formula	space group	case	method	remark	result
Al₀.₅₆₂₅In₀.₄₃₇₅As/In₀.₅Al₀.₁₈₇₅Ga₀.₃₁₂₅P heterojunction, (001) orientation, at the in-plane lattice constant of GaAs	-	-	ML-HSE06 + SOC	this method failed a lab check	conduction band discontinuity ΔEc (positive if higher in In₀.₅Al₀.₁₈₇₅Ga₀.₃₁₂₅P) 0.08 eV
ordered MgTe₀.₂₅Se₀.₇₅	R3m, No. 160	Te vacancy (V(Te)), at the chemical potential limit most favorable to the defect	ML-r2SCAN+rVV10 with HSE06 band edges	further charges may be stable	E_form (EF at midgap) 1.12 eV
SnP₃ on top of AlN (0001)	-	-	ML-r2SCAN with HSE06 band edges	this method failed a lab check	Ec − EF at the interface 2.11 eV
Ca₂Mn₃O₈	C2/m, No. 12	at a temperature of 300 K	ML-r2SCAN+U	-	lattice thermal conductivity κl in the absence of isotopic disorder 16.2 W m-1 K-1
H₂O (water)	Fm-3m, No. 225	O interstitial (Oᵢ)	ML-hybrid DFT (HSE06)	further charges may be stable	(0/+1) CTL above the VBM 1.47 eV
largely disordered PtTi/HfSiO₄ stack	-	-	ML-DFT (r2SCAN)	a learned potential made the glass; this method failed a lab check	WF_eff 4.16 eV
BL CrAg₂Se₄	-	-	ML-r2SCAN+rVV10	this method failed a lab check	work of separation 0.347 J/m²
Ca3N2	Ia-3	-	ML-hybrid DFT (HSE06)	-	ε∞ 4.95
cubic ZrO₂ (111)/tetragonal PbTiO₃ (210) heterojunction	-	-	ML-r2SCAN+rVV10 with HSE06 band edges	-	valence band discontinuity ΔEv (positive if higher in ZrO₂) -1.28 eV
Al0.0625Ga0.9375As0.1875Sb0.8125/In0.9375Al0.0625P on In0.8125Ga0.1875P(110)	-	-	ML-HSE06 + SOC	this method failed a lab check	valence band discontinuity ΔEv (positive if higher in Al₀.₀₆₂₅Ga₀.₉₃₇₅As₀.₁₈₇₅Sb₀.₈₁₂₅) 1.23 eV
Ba₂Ca(InO₃)₂	C2/m, No. 12	Ca-on-Ba antisite (Ca(Ba))	ML-r2SCAN with HSE06 band edges	further charges may be stable	(0/+1) CTL above the VBM 0.49 eV
monolayer h-BN on Sn(101)	-	-	ML-r2SCAN+rVV10	-	work of separation without relaxation 0.27 J/m²
Si₃H₁₂Li₂N₆O₇S (22-1) surface	C2/c, No. 15	from the bulk band edges	ML-r2SCAN+rVV10	-	ionization potential (IP) 6.26 eV
Ti (10-10)–SnSe₂ monolayer interface	-	-	ML-r2SCAN+rVV10	-	work of separation without relaxation 7.43 J/m²
CaAu8	I4/mmm	neutral Ca vacancy, Ca-rich	ML-DFT (r2SCAN)	-	E_form 3.26 eV
MgAlS₂	P4₂/nmc, No. 137	-	ML-DFT (r2SCAN)	-	orientation-averaged linear expansion coefficient α(300 K) 10.7 ppm/°C
P6/mmm LaCu2(0001) on Aea2 Si2CN4(100)	-	-	ML-r2SCAN+rVV10 with HSE06 band edges	this method failed a lab check	Ec − EF at the interface 2.69 eV
tetragonal Hf₅Te₄ (110)/zinc-blende BeTe (100)	-	-	ML-r2SCAN+rVV10	this method failed a lab check	work of separation 0.77 J/m²
Cs₃(B₁₂H₁₂)Cl	P2₁, No. 4	-	ML-DFT (r2SCAN)	-	ε∞ 2.73
NaNiP3O9	R3	-	ML-hybrid DFT (HSE06)	-	predicted band gap 6.29 eV
a-Y₁₇.₂Ga₁₄.₇Zn₁₀.₁O₅₈	-	-	ML-DFT (r2SCAN)	a learned potential made the glass	DC dielectric constant 15.1
Ba₂NiThO₆	Cm, No. 8	-	ML-DFT (r2SCAN)	-	electron effective mass 2.65 mₑ
ScB₂ on top of BeTe (110)	-	-	ML-DFT (r2SCAN)	-	areal energy density of the interface 0.94 J/m²
amorphous Ge14Si7In79	-	-	ML-r2SCAN+rVV10	a learned potential made the glass	elastic modulus (E) 41.7 GPa